# Learned estimates of DFT results for materials that may not exist (not first-principles results)

Calculations on orthorhombic Ba2Gd(CS3)2F3 [Pbcn] with ML-r²SCAN yield a highest phonon frequency ω_max of 1290 cm^-1.
Calculations on monoclinic Cs4V3MoO5F13 [Cm] with ML-r2SCAN+U yield a highest phonon frequency ω_max of 1058 cm^-1.